Compound, Space group, Functional, Drude plasma energy ħΩ_p [eV]
Ag4MnS4, I-42m, ML-DFT (r2SCAN), 1.88
TaNbWRu, "F-43m, No. 216", ML-DFT (r2SCAN), 3.97